Machine-learning estimates for known or invented materials:

compound, space group, functional, electrical resistivity at 300 K [μΩ·cm]
Y4Rh9Ge5, "R-3m, rhombohedral", ML-DFT-r2SCAN, 52